| formula | symmetry | case | method | remark | result |
|---|---|---|---|---|---|
| CaNNa | Pnma, no. 62 | (011) facet | ML-DFT (r2SCAN) | - | ionisation energy 2.24 eV |
| Os3Fe/a-ZrO2 interface, with 7 O/nm² at the interface | - | - | ML-DFT (r2SCAN) | a learned potential made the glass | unrelaxed interfacial separation energy per unit area 2.13 J m⁻² |